Estimates for ideal, clean interfaces

Task: estimate the ML-estimated r²SCAN+rVV10 result for β′-NbRu(110)/tetragonal CrO<sub>2</sub>(110).
Answer: W<sub>sep</sub> 3.5 J/m^2

Q: What does ML-estimated r²SCAN+rVV10 give for P4/mmm MnIr(112) on Cmcm ZrSi2(021)?
A: The W<sub>sep</sub> is 3.8 J/m^2.

Task: estimate the ML-estimated r²SCAN+rVV10 result for trigonal Ti<sub>3</sub>O(10-10)/trigonal Ti<sub>6</sub>O(10-10).
Answer: W<sub>sep</sub> 4.9 J/m^2

Q: What does ML-estimated r²SCAN+rVV10 give for In(101) on top of TiC(001) (remark: this method has passed no lab check, and failed one on pairs that react)?
A: The W<sub>sep</sub> is 1.5 J/m^2.

Q: What does ML-estimated r²SCAN+rVV10 give for C49 ZrSi<sub>2</sub>(010)/rock-salt PaAs(100)?
A: The W<sub>sep</sub> is 2.3 J/m^2.

Q: What does ML-estimated r²SCAN+rVV10 give for cubic Xe(110)/tetragonal Si<sub>3</sub>Ge(112) [diamond structure (110)]?
A: The W<sub>sep</sub> is 0.2 J/m^2.

Q: What does ML-estimated r²SCAN+rVV10 give for MAX-phase Ti<sub>2</sub>AlN(0001)/hexagonal Zr<sub>5</sub>Si<sub>3</sub>(0001)?
A: The W<sub>sep</sub> is 4.2 J/m^2.

Task: estimate the ML-estimated r²SCAN+rVV10 result for fcc Ag(111)/AuCu3-type TmIn<sub>3</sub>(100).
Answer: W<sub>sep</sub> 1.8 J/m^2

Task: estimate the ML-estimated r²SCAN+rVV10 result for hexagonal Sr(10-11)/monoclinic La<sub>2</sub>Si<sub>2</sub>O<sub>7</sub>(001) (remark: this method failed a lab check: work of separation).
Answer: W<sub>sep</sub> 1.1 J/m^2

Task: estimate the ML-estimated r²SCAN+rVV10 result for trigonal Ni<sub>2</sub>In<sub>3</sub>(0001)/triclinic Bi<sub>4</sub>O<sub>7</sub>(010) (remark: this method failed a lab check: work of separation).
Answer: W<sub>sep</sub> 0.9 J/m^2

Task: estimate the ML-estimated r²SCAN+rVV10 result for monoclinic Ta<sub>6</sub>S(10-1)/vacancy-ordered double perovskite Cs<sub>2</sub>ZrCl<sub>6</sub>(110) (remark: this method failed a lab check: work of separation).
Answer: W<sub>sep</sub> 0.6 J/m^2

Q: What does ML-estimated r²SCAN+rVV10 give for I41md TaAs(103) on Pnma Ni2Ge(100)?
A: The W<sub>sep</sub> is 2.2 J/m^2.

Task: estimate the ML-estimated r²SCAN+rVV10 result for Fm-3m Ca(111) on P63/mmc InGaO3(10-12) (remark: this method failed a lab check: work of separation).
Answer: W<sub>sep</sub> 3.3 J/m^2

Task: estimate the ML-estimated r²SCAN+rVV10 result for hexagonal Zn(0001)/hexagonal BeO(10-10) (remark: this method failed a lab check: work of separation).
Answer: W<sub>sep</sub> 0.8 J/m^2

Q: What does ML-estimated r²SCAN+rVV10 give for Li(110) on top of PbWO<sub>4</sub>(001) (remark: this method failed a lab check: a work of adhesion's change between two substrates)?
A: The W<sub>sep</sub> is 1.5 J/m^2.

Q: What does ML-estimated r²SCAN+rVV10 give for hexagonal Sm(0001)/hexagonal VB<sub>2</sub>(10-12)?
A: The W<sub>sep</sub> is 3.7 J/m^2.

Task: estimate the ML-estimated r²SCAN+rVV10 result for orthorhombic BaAg<sub>2</sub>(112)/hexagonal Re(10-10).
Answer: W<sub>sep</sub> 2.4 J/m^2

Q: What does ML-estimated r²SCAN+rVV10 give for tetragonal Ta<sub>5</sub>Si<sub>3</sub>(211)/monoclinic PbTi<sub>3</sub>O<sub>7</sub>(001) (remark: this method failed a lab check: work of separation)?
A: The W<sub>sep</sub> is 2.1 J/m^2.

Q: What does ML-estimated r²SCAN+rVV10 give for SiO<sub>2</sub>(100) (I-42d)/trigonal Te(10-10)?
A: The W<sub>sep</sub> is 1 J/m^2.

Task: estimate the ML-estimated r²SCAN+rVV10 result for cubic InSb(111)A/hexagonal SrAgP(0001).
Answer: W<sub>sep</sub> 1.2 J/m^2

Q: What does ML-estimated r²SCAN+rVV10 give for tetragonal BaSrTi<sub>2</sub>O<sub>6</sub>(110) [perovskite (100)]/PuBr3-type DyCl<sub>3</sub>(001)?
A: The W<sub>sep</sub> is 0.4 J/m^2.

Task: estimate the ML-estimated r²SCAN+rVV10 result for tetragonal W<sub>2</sub>B(101)/hexagonal Ti<sub>5</sub>Si<sub>3</sub>(10-11).
Answer: W<sub>sep</sub> 5.2 J/m^2

Task: estimate the ML-estimated r²SCAN+rVV10 result for cubic LuS(100)/tetragonal MnIr(101).
Answer: W<sub>sep</sub> 2.4 J/m^2

Q: What does ML-estimated r²SCAN+rVV10 give for P63/mmc TaS2(0001) on Cmc21 Ag5SbS4(110) (remark: this method failed a lab check: work of separation)?
A: The W<sub>sep</sub> is 0.3 J/m^2.

Task: estimate the ML-estimated r²SCAN+rVV10 result for L21 Co<sub>2</sub>FeAl(110)/cubic Ag<sub>2</sub>O(110) (remark: this method failed a lab check: work of separation).
Answer: W<sub>sep</sub> 2.7 J/m^2

Task: estimate the ML-estimated r²SCAN+rVV10 result for ferroelectric orthorhombic HfO<sub>2</sub>(210)/monoclinic HfZrO<sub>4</sub>(102) [ferroelectric hafnia (210)].
Answer: W<sub>sep</sub> 3.3 J/m^2

Q: What does ML-estimated r²SCAN+rVV10 give for bcc W(100)/marcasite-type CuSe<sub>2</sub>(101)?
A: The W<sub>sep</sub> is 4.4 J/m^2.

Q: What does ML-estimated r²SCAN+rVV10 give for cubic PbS(100)/rhombohedral InSe(0001)?
A: The W<sub>sep</sub> is 0.3 J/m^2.

Task: estimate the ML-estimated r²SCAN+rVV10 result for Rh(001) on top of YSi(111) (remark: this method has passed no lab check, and failed one on pairs that react).
Answer: W<sub>sep</sub> 4.1 J/m^2

Task: estimate the ML-estimated r²SCAN+rVV10 result for CsCl-type HoHg(100)/orthorhombic ZnSb(100) (remark: this method failed a lab check: work of separation).
Answer: W<sub>sep</sub> 2.2 J/m^2

Task: estimate the ML-estimated r²SCAN+rVV10 result for kagome CoSn(10-10)/orthorhombic ZrPtGe(100).
Answer: W<sub>sep</sub> 3.4 J/m^2

Q: What does ML-estimated r²SCAN+rVV10 give for FeB-type ZrGe(110)/hcp Os(10-11)?
A: The W<sub>sep</sub> is 4.1 J/m^2.